Machine-learning estimates, not calculations

Crystal, Functional, Remark, Work of separation W_sep [J/m²]
P6_222 TaGe2(10-11)/P2_1 HfZrO4(001) [ferroelectric hafnia (100)] stack, surrogate r²SCAN+rVV10, this method failed a lab check: work of separation, 1.3
P-6m2 TaN(11-20) on P6/mmm YSi2(10-11), surrogate r²SCAN+rVV10, -, 2.7
Fm-3m La(110)/Pm-3m TiRu(110) stack, surrogate r²SCAN+rVV10, -, 2.9
Pnma GeS(100) on I41/amd NbBO4(110), surrogate r²SCAN+rVV10, -, 0.3
P6_3/mmc WSe2(0001)/I4/mmm Sr4P2O(001) stack, surrogate r²SCAN+rVV10, -, 0.5
Fm-3m TaC(100)/Fd-3m LiZn(100) stack, surrogate r²SCAN+rVV10, -, 2.2
Pm-3m NiAl(110)/P6/mmm YSi2(10-10) stack, surrogate r²SCAN+rVV10, -, 2.4
Pbca PdSe2(001)/I-4 ZnIn2Se4(100) stack, surrogate r²SCAN+rVV10, -, 0.2
I4/mmm Y2BiO2(001) on P21/c Co2Al9(001), surrogate r²SCAN+rVV10, -, 2.3
P213 CoSi(111) on Pnma PtSi(100), surrogate r²SCAN+rVV10, -, 3.8
P63/mmc Tb(0001) on P63/mmc Mg(10-11), surrogate r²SCAN+rVV10, -, 1.9
I4/mmm TiAl3(001) on I-42d ZnSiAs2(100), surrogate r²SCAN+rVV10, this method failed a lab check: work of separation, 2
P6/mmm LaCu2(10-11)/I4_1/a BaAu2O4(100) stack, surrogate r²SCAN+rVV10, this method failed a lab check: work of separation, 4.1
P42/n Nb3Si(100) on Cmmm Nb5B6(010), surrogate r²SCAN+rVV10, -, 4.4
I-42d ZnCN2(110) on P21/m V2O5(001), surrogate r²SCAN+rVV10, -, 0.4
P4_2/mnm ZnF2(100)/Fm-3m NaF(100) stack, surrogate r²SCAN+rVV10, -, 0.6
Pm-3m MgPd(110)/Pcca BiGaO3(001) stack, surrogate r²SCAN+rVV10, this method failed a lab check: work of separation, 1.4
C2/m Ta2Te3(20-1)/Fm-3m Rh(111) stack, surrogate r²SCAN+rVV10, -, 1.5
Pm-3m BaNbO3(100)/F-43m DyNiSb(100) stack, surrogate r²SCAN+rVV10, this method failed a lab check: work of separation, 1.9
R-3m CuRhO2(10-14) on P-3m1 AgScSe2(10-10), surrogate r²SCAN+rVV10, -, 2.5
P6_3/mcm Ti5Si3(10-10)/Pm-3m NdZn(110) stack, surrogate r²SCAN+rVV10, -, 3
Cmcm YGe(001)/P4/mmm FePt(001) stack, surrogate r²SCAN+rVV10, -, 3.2
P6/mmm AlB2(0001)/P6_3/mmc Co(10-10) stack, surrogate r²SCAN+rVV10, -, 4.5
Fm-3m Cu(111)/Pnma TiSi(001) stack, surrogate r²SCAN+rVV10, -, 2.9